formula & space group & functional & remark & result \\
\hline
bilayer NiSe2Br2 (group 12) & - & ML-r2SCAN+rVV10 & this method failed a lab check & ideal work of separation 0.258 J/m² \\
C2/m CuAl(11-2) on Pnma CaSnO3(100) & - & ML-r2SCAN+rVV10 with HSE06 band edges & this method failed a lab check & Φ$_{Bn}$ 0.19 eV \\
amorphous Sc$_{0.8}$Mg$_{0.2}$O$_{1.4}$ gate dielectric on 3C-SiC & - & ML-r2SCAN with hybrid band edges & a learned potential made the glass; this method failed a lab check & conduction band discontinuity (barrier for electrons) 2.73 eV \\
interface of β-(In$_{0.25}$Ga$_{0.75}$)$_{2}$O$_{3}$ with β-Al$_{0.75}$In$_{0.5}$Ga$_{0.75}$O$_{3}$, coherently strained to (001)-oriented β-Al$_{0.5}$Ga$_{1.5}$O$_{3}$ & - & an ML model of a dielectric-dependent hybrid + spin-orbit coupling & this method failed a lab check & valence band offset E$_{v}$(β-In$_{0.5}$Ga$_{1.5}$O$_{3}$) − E$_{v}$(β-Al$_{0.75}$In$_{0.5}$Ga$_{0.75}$O$_{3}$) 0.03 eV \\
amorphous Ga17Se41S42 & - & ML-r2SCAN with HSE06's shift & a learned potential made the glass; this method failed a lab check & estimated Tauc band gap 1.46 eV \\
Li9Pa3Sn2Pb4Se18 & Cc & ML-HSE & - & estimated band gap 1.69 eV \\
ZnTiTeO6 & I-4 & ML-r²SCAN & without LO-TO splitting & highest phonon wavenumber at q = 0 (without LO–TO splitting) 763 1/cm \\
P21/c BaO2H2(10-1) on R-3m RbLuO2(10-14), fit 3 & - & ML-r2SCAN+rVV10 & this method failed a lab check & work of separation W$_{sep}$ 0.81 J/m² \\